Surrogate-model predictions

Pb(001) on YPO4(100) (zircon structure) was studied in surrogate r2SCAN+rVV10 (remark: this method failed a lab check: a work of adhesion's change between two substrates), where its work of separation equals 0.38 J/m². tetragonal Mo<sub>2</sub>N(001) on a bcc Cs(110) substrate was studied in surrogate r2SCAN+rVV10, where its work of separation equals 0.77 J/m². Within surrogate r2SCAN+rVV10, tetragonal PdHg(101) on an orthorhombic Mg<sub>2</sub>SiO<sub>4</sub>(100) substrate (remark: this method failed a lab check: work of separation) is found to have a work of separation of 0.89 J/m². Within surrogate r2SCAN+rVV10, pyrochlore Bi<sub>2</sub>Ru<sub>2</sub>O<sub>7</sub>(100) on a CrB-type NiB(110) substrate is found to have a work of separation of 1.88 J/m². hexagonal MoP(0001) on a rhombohedral MoS<sub>2</sub>(0001) substrate was studied in surrogate r2SCAN+rVV10 (remark: this method failed a lab check: work of separation), where its work of separation equals 2.44 J/m². Within surrogate r2SCAN+rVV10, face-centered cubic Pt(110) on an orthorhombic LaRhO<sub>3</sub>(001) substrate (remark: this method failed a lab check: work of separation) is found to have a work of separation of 2.66 J/m². hexagonal Tc(0001) on an orthorhombic MoGe<sub>2</sub>(001) substrate was studied in surrogate r2SCAN+rVV10, where its work of separation equals 4.01 J/m². orthorhombic FeB(001) on a cubic YMg(100) substrate was studied in surrogate r2SCAN+rVV10, where its work of separation equals 2.65 J/m².